Neural-network predictions for materials that may not exist (not calculations).

formula	functional	specific interfacial energy [J/m2]
La$_{5}$Si$_{3}$ deposited on AlGaAs$_{2}$(001)	ML-r²SCAN	-1.32
MgEr deposited on Si(100), with Pd segregated at the interface	ML-r²SCAN	-0.79